The ML-estimated bulk modulus B of SmCO3F is 130 GPa at ambient temperature.